Formula, Space group, Case, Functional, Remark, Result
MgPr2SnO6, R3, -, ML-r2SCAN+U and HSE06, -, reflectance in the transparent region below the gap 0.111
tin chromium fluoride (SnCrF6), "R-3, #148", -, ML-r2SCAN+U shifted to the HSE06 gap, -, absorption coefficient at 589 nm from direct transitions 0.0 per μm
CaMg3Mn4CoPb3Cl24, "P1, #1", -, ML-r2SCAN+U, -, longitudinal acoustic velocity 3.58 km s⁻¹
lanthanum manganese indium sulfide (La3MnInS7), "P6_3, #173", -, ML-r2SCAN and HSE06, -, magnitude of the piezoelectric charge constant under hydrostatic pressure 14.99 pC/N
Cu3NbTeSe3, "R3m, #160", temp. 300 K, ML-r2SCAN, -, 100 × τ_4ph⁻¹/τ_total⁻¹ for heat-carrying modes 8.8
osmium copper antimonide (OsCuSb2), "P-3m1, #164", -, ML-r2SCAN, -, negative of the ratio of the real to the imaginary part of the permittivity at 633 nm 0.18
RhPt4Au2, R-3m, -, ML-r2SCAN, -, ε_2^inter(1.25 eV) 40.0
zinc osmium fluoride (Zn2Os3F8), "P1, #1", -, ML-r2SCAN+U, -, single-crystal elastic constant C13 31 GPa
actinium yttrium vanadium oxide (AcY3V4O16), "C222, #21", -, ML-r2SCAN, -, mean phonon frequency 383 cm⁻¹
C14H14N2NiO5Se2, "P-1, #2", -, ML-r2SCAN+rVV10 shifted to the HSE06 gap, -, Abbe number 23.0
Ac(SO4)(OH), "P2_1/c, #14", -, ML-HSE06, -, electronic polarizability volume 9.2 Å³ per formula unit
Ga-Re-Ir-W compound Ga8Re2Ir5W5, "Pmmm, #47", -, ML-r2SCAN, -, atomic volume 14.6 Å3/atom
Zr-Nb-Ni compound Zr2NbNi2, "P4/mbm, #127", -, ML-r2SCAN, -, spin polarization ratio at the Fermi level 0 %
F-43m BAs(100)/Immm CsO(010) interface, -, -, ML-r2SCAN+rVV10, -, minimum interfacial distance 2.33 Å
a-Si0.49Al0.44Zr0.07O1.62N0.1, -, -, ML-r2SCAN+rVV10, a learned potential made the glass, mean cation coordination number 4.30
P6_3mc MoN(10-10)/Pnnm Ti2Se(100) interface, -, -, ML-r2SCAN+rVV10, -, interfacial contact potential 0.57 eV